Neural-network predictions (not first-principles results):

Formula  Space group  Functional  Work function Φ [eV]
(112) RuCoP surface  Pnma  ML-DFT-r2SCAN  4.76